Estimates, from a fitted model

Columns: ML-estimated band gap [eV]; ML-estimated bulk modulus B [GPa]
LiGdTe2 (lithium gadolinium telluride): 1.74 33.4
Ag3NaMo2O8 (silver sodium molybdenum oxide): 3.23 65
GePb2O4: 3.19 36.2
Mn0.95Co0.05Cl2 (manganese cobalt chloride): 4.97 24.6
triclinic Zn3Si4O10(OH)2 (P-1): 5.95 61
rhombohedral Ag2Nb3.89Ta0.11O11 (silver niobium tantalum oxide) (R-3c): 3.11 151
CsCuZr0.5Ge0.5Se3: 1.18 28.7
PdCl4: 1.42 15.7